| Formula | Symmetry | Method | High-frequency dielectric constant (HSE06) |
|---|---|---|---|
| Lu$_2$Zr$_2$B$_6$O$_{15}$ | #9 | ML-HSE06, on the structure from r²SCAN | 3.57 |